Machine-learning estimates, not calculations

Mo on C moving with a neighbouring V_C, q = 0 in SiC [F-43m] (3C) was studied in surrogate HSE06, where its kinetic barrier to long-range diffusion equals 5.56 eV.